Properties predicted by machine learning (not simulated directly):

According to ML-hybrid DFT (HSE06), the CuF8K2O2Ru2 (1 1 -1) surface (Pm, monoclinic) (from the bulk band edges) has a valence band maximum below the vacuum level of 6.80 eV.

According to ML-HSE06+SOC, the In0.0625Al0.4375Ga0.5N/Ga0.9375Al0.0625N heterojunction, pseudomorphic on Al0.375Ga0.625N(0001) (remark: this method failed a lab check) has a conduction band offset of Al0.0625Ga0.9375N with respect to In0.0625Al0.4375Ga0.5N of -0.22 eV.

At the ML-DFT (r2SCAN) level, a pair of Sr_Ir and Ir_Sr antisite defects in F6IrSr (R-3, rhombohedral) (charge: 0) shows a formation energy of a pair of neighbouring anti-site defects of 3.49 eV.

At the ML-hybrid DFT (HSE06) level, the AgIn2SbTe2 (0 0 1) surface (Cm, monoclinic) (from the bulk band edges) shows a valence band maximum below the vacuum level of 5.04 eV.

According to ML-r²SCAN+rVV10, Zr0.49Ti0.3La0.21Ox glass (remark: a learned potential made the glass) has a Young's modulus of 118 GPa.

At the ML-DFT (r2SCAN) level, the AlTaZr6 (0 1 0) surface (Pmm2, orthorhombic) shows a surface energy per unit area of 1.84 J/m².

According to ML-hybrid DFT (HSE06), BaHf(SbO4)2 (P-3) has an estimated electronic band gap of 4.81 eV.

According to ML-r²SCAN+rVV10, the CdGa2GeN4 (2 1 1) surface (Pmn21, orthorhombic) has a valence band maximum below the vacuum level of 5.59 eV.

According to ML-DFT (r2SCAN), IrPt6AuSb4 (P-43m) has a formation energy of -0.23 eV/atom.

According to ML-DFT (r2SCAN), Ge0.58Hf0.26Ba0.16Ox glass (remark: a learned potential made the glass) has a static relative permittivity εr of 10.8.

According to ML-RPBE, the (001) surface of UCuPt5 (Cmmm) has a HCOO adsorption energy (RPBE) of -0.78 eV.

At the ML-r²SCAN+rVV10 level, CdMg3O12Sn3Zn2 (P-3m1, trigonal) shows a formation energy of -2.09 eV/atom.

At the ML-DFT (r2SCAN) level, Pd5Te2 (C2/c, monoclinic) shows an estimated electronic band gap of 0.00 eV.

At the ML-r²SCAN+U level, the O4RuTi (0 1 0) surface (P21/c, monoclinic) (from the bulk band edges) shows a valence band maximum below the vacuum level of 6.50 eV.

At the ML-r²SCAN+rVV10 level, the KS2Y (10-14) surface (R-3m, rhombohedral) (from the bulk band edges) shows a valence band maximum below the vacuum level of 5.12 eV.

At the ML-r²SCAN+rVV10 with HSE06 band edges level, Fm-3m MgO(100) on R3m InSe(0001) shows a valence band offset of MgO with respect to InSe of -0.69 eV.

According to ML-DFT (r2SCAN), Cs2F5OPt (P3m1, trigonal) has a G-modulus of 9.2 GPa.

According to ML-DFT (r2SCAN), RhSn3Te4Th8Ti8 (Fm-3m, cubic) has an ωp of 1.96 eV.

At the ML-DFT (r2SCAN) level, a neutral Se vacancy in La15RuO16Se4S8 (Pmm2) (Se-rich) shows an E_form of 1.27 eV.

According to ML-DFT (r2SCAN), Ga2LiY3 (P4/mmm, tetragonal) has an estimated electronic band gap of 0.00 eV.

According to ML-r²SCAN+rVV10, F2H4MnN2 (Cm, monoclinic) has an electron band mass of 2.63 mₑ.

At the ML-hybrid DFT (HSE06) level, the H_O defect in Bi6O15P2Zn (C2, monoclinic) (remark: further charges may be stable) shows a charge-state transition level (+/0) referenced to the VBM of 3.48 eV.

According to ML-DFT (LDA), the SSeY2 (10-14) surface (R-3m, rhombohedral) has an E_vac − EF of 2.69 eV.

According to ML-r²SCAN+rVV10, 2L-AlS2 (remark: this method failed a lab check) has a W_sep of 0.283 J/m².

According to ML-r²SCAN+rVV10, Ge–As–Te–Se glass (12 at.% Ge, 32 at.% As, 35 at.% Te and 21 at.% Se) (remark: a learned potential made the glass) has an E_form of 0.03 eV/atom.

According to ML-r²SCAN with HSE06 band edges, Ir vacancy in Sr3MgIrO6 (R-3c) (in the growth that favours it most) (remark: further charges may be stable) has a defect formation energy at mid-gap of 1.74 eV.

At the ML-r²SCAN with HSE06 band edges level, Zn on P's site in BaTh2ZnP4 (Cmcm) (remark: further charges may be stable) shows a charge-state transition level (+/0) referenced to the VBM of 0.78 eV.

According to ML-DFT (r2SCAN), Ge and Zr on each other's sites in ZrMn4Ge6 (I-42m) (charge: 0) has a formation energy of a pair of neighbouring anti-site defects of 1.90 eV.

At the ML-hybrid DFT (HSE06) level, CGaLiO4 (Pnma, orthorhombic) shows an electronic contribution to the dielectric constant of 2.94.

According to ML-r²SCANh, IrLuO4 (P21/c, monoclinic) has an electronic contribution to the dielectric constant of 10.4.

At the ML-DFT (r2SCAN) level, Ti2Mo2AlSb3 (P-6m2) shows a compression modulus of 127 GPa.

At the ML-r²SCAN with HSE06's shift level, amorphous Ta81Al10Zr9 oxide (remark: a learned potential made the glass; this method failed a lab check) shows an estimated Eg (Tauc) of 4.73 eV.